Surrogate-model predictions for possibly hypothetical materials:

crystal, method, remark, formation energy [eV atom⁻¹]
In0.79Zn0.17W0.04O1.475 glass, ML-r2SCAN+rVV10, a learned potential made the glass, -1.8
In0.55Zn0.27Al0.18O1.365 glass, ML-r2SCAN+rVV10, a learned potential made the glass, -2.0